Machine-learning estimates.

Sr2BeNi6Mo3O18 [Pmna]
functional: ML-r²SCAN+U shifted to the HSE06 gap
optical birefringence at 589 nm: 0.030

hexagonal calcium tin oxide CaSnO3 [P63mc, No. 186]
functional: ML-r²SCAN+U shifted to the HSE06 gap
optical birefringence at 589 nm: 0.050

monoclinic Ag2Ce4Na3K3Se6S6 [P21, No. 4]
functional: ML-r²SCAN shifted to the HSE06 gap
optical birefringence at 589 nm: 0.55

K2IBr [R-3m]
functional: ML-r²SCAN shifted to the HSE06 gap + SOC
optical birefringence at 589 nm: 0.0037